Estimates, from a fitted model

# ML-estimated energy gap [eV]; ML-estimated volume per atom [Å³]
RbSn0.2Ge0.8Br3 2.41 35
MgLiKS2 (space group I4/mmm) 4.32 22
Pb3Hf2Gd2SeO12 3.39 15.0
NaLiRbI3O9 4.31 16.0
Ca3.5Y0.5Bi3 0.38 32
Cs2GeCu2S4 2.72 25
SrMgSn0.99Ge0.01S4 2.66 25
Cu1.62Li0.3S0.99Cs0.09 (space group Pn-3m) 1.68 16.3
Ag10ZrAs2O8F8 2.54 14.4
Mg2BaAs2 1.55 27
Li2Cd(SiSe3)2 2.92 24
Sr3Sb3.94Ta0.06O9 2.94 17.8
KYHg0.94Pb0.06Se3 2.36 28
MgDyRbTe3 2.07 35
Cd3Na2Si2S8 3.21 23
CdCe2S4 2.22 25
Na2GaCuF7 4.11 12.4
BeC2S2O6F6 8.66 13.5
Ba5ZnO6 3.95 18.9
Ru2CrScO6 0.87 10.3
Cu2Ga3GeS8 2.32 19.9
Ru0.5La0.5S1.95 1.06 20
CoDyTe3 0.11 25
Hg3Te2F2 2.20 23